Learned estimates of DFT results.

- film of HfMo₂ on diamond(111): ML-r2SCAN with HSE06 band edges (remark: this method failed a lab check) electron barrier 4.2 eV
- film of W₂B on F-terminated diamond(111): ML-r2SCAN with HSE06 band edges (remark: this method failed a lab check) electron barrier 0.9 eV